| crystal | space group | case | theory | remark | defect formation energy ΔHD,q (q = 0, EF = EV) [eV] |
|---|---|---|---|---|---|
| AlP | F-43m | oxygen-on-phosphorus substitution, in the growth that favours it most | ML-r²SCAN with HSE06 band edges | further charges may be stable | 2.91 |
| Ag3S4Ta | P-43m | phosphorus-on-sulfur substitution, in the growth that favours it most | ML-r²SCAN+rVV10 with HSE06 band edges | further charges may be stable | 2.53 |
| BeGa4S7 | Imm2 | antimony-on-gallium substitution, in the growth that favours it most | ML-r²SCAN+rVV10 with HSE06 band edges | further charges may be stable | 1.22 |
| Li3US4 | I4/mmm | S vacancy, in the growth that favours it most | ML-r²SCAN with HSE06 band edges | further charges may be stable | 1.83 |
| Ba2InGaO5 | Imma | N on O's site, in the growth that favours it most | ML-r²SCAN with HSE06 band edges | further charges may be stable | 2.55 |
| CaF6Sn | Fm-3m | bismuth-on-tin substitution, in the growth that favours it most | ML-r²SCAN with HSE06 band edges | further charges may be stable | 1.39 |
| AsGa | F-43m | silicon-on-gallium substitution, in the growth that favours it most | ML-r²SCAN with HSE06 band edges | further charges may be stable | 1.02 |
| Cd2Mg7O9 | Immm | cadmium on the magnesium site, in the growth that favours it most | ML-r²SCAN with HSE06 band edges | further charges may be stable | 0.36 |
| Al2STe2 | C222_1 | oxygen-on-sulfur substitution, in the growth that favours it most | ML-r²SCAN+rVV10 with HSE06 band edges | further charges may be stable | 1.39 |
| O6WZn3 | R-3 | antimony-on-tungsten substitution, in the growth that favours it most | ML-r²SCAN with HSE06 band edges | further charges may be stable | 1.58 |
| MgSe8Zn7 | F-43m | vacant zinc site, in the growth that favours it most | ML-r²SCAN with HSE06 band edges | further charges may be stable | 2.39 |
| Ge3LiO9Ru | P-3 | oxygen interstitial, in the growth that favours it most | ML-r²SCAN+rVV10 with HSE06 band edges | further charges may be stable | 3.30 |
| BeTe4Zn3 | P-43m | lithium-on-beryllium substitution, in the growth that favours it most | ML-r²SCAN+rVV10 with HSE06 band edges | further charges may be stable | 0.85 |
| Se2TeZn3 | Cc | fluorine-on-selenium substitution, in the growth that favours it most | ML-r²SCAN+rVV10 with HSE06 band edges | further charges may be stable | 2.25 |
| MoOS | R3m | oxygen on the sulfur site, in the growth that favours it most | ML-r²SCAN+rVV10 with HSE06 band edges | further charges may be stable | 0.56 |
| PtS | P4_2/m | arsenic-on-sulfur substitution, in the growth that favours it most | ML-r²SCAN with HSE06 band edges | further charges may be stable | 1.34 |
| GeSe2 | P-3m1 | nitrogen-on-selenium substitution, in the growth that favours it most | ML-r²SCAN+rVV10 with HSE06 band edges | further charges may be stable | 3.06 |
| P2SiZn | Pna2_1 | lithium-on-zinc substitution, in the growth that favours it most | ML-r²SCAN with HSE06 band edges | further charges may be stable | 1.30 |
| Ba4CrTe2SF3 | Pc | F vacancy, in the growth that favours it most | ML-r²SCAN with HSE06 band edges | further charges may be stable | 1.03 |
| AgAl2KTe4 | I-42m | tellurium interstitial, in the growth that favours it most | ML-r²SCAN+rVV10 with HSE06 band edges | further charges may be stable | 1.37 |
| NbRu2Sb2Y | Pc | tellurium-on-antimony substitution, in the growth that favours it most | ML-r²SCAN with HSE06 band edges | further charges may be stable | 0.84 |
| PbS3Zr | Pnma | oxygen-on-sulfur substitution, in the growth that favours it most | ML-r²SCAN+rVV10 with HSE06 band edges | further charges may be stable | 0.57 |
| CuAlSeS | I212121 | F on Se's site, in the growth that favours it most | ML-r²SCAN with HSE06 band edges | further charges may be stable | 2.76 |
| CuInS4Si | I-4 | tin-on-indium substitution, in the growth that favours it most | ML-r²SCAN with HSE06 band edges | further charges may be stable | 0.88 |
| CaH2 | Pnma | yttrium-on-calcium substitution, in the growth that favours it most | ML-r²SCAN with HSE06 band edges | further charges may be stable | 1.11 |
| K2NaS3Sb | P-1 | sodium on the sulfur site, in the growth that favours it most | ML-r²SCAN+rVV10 with HSE06 band edges | further charges may be stable | 1.84 |
| As4BeSn2Zn | I-4 | scandium-on-zinc substitution, in the growth that favours it most | ML-r²SCAN with HSE06 band edges | further charges may be stable | 2.15 |
| CdCs2S2SiTe2 | Fmm2 | vacant cesium site, in the growth that favours it most | ML-r²SCAN with HSE06 band edges | further charges may be stable | 1.16 |
| AgCdScSe4Sn | I-4 | cadmium on the scandium site, in the growth that favours it most | ML-r²SCAN+rVV10 with HSE06 band edges | further charges may be stable | 0.61 |
| InLaS4Sr | Pnma | sulfur interstitial, in the growth that favours it most | ML-r²SCAN with HSE06 band edges | further charges may be stable | 0.90 |
| HfS2 | P-3m1 | Zr on Hf's site, in the growth that favours it most | ML-r²SCAN+rVV10 with HSE06 band edges | further charges may be stable | 0.08 |
| B2Se4Sr | Cc | silicon-on-boron substitution, in the growth that favours it most | ML-r²SCAN+rVV10 with HSE06 band edges | further charges may be stable | 1.77 |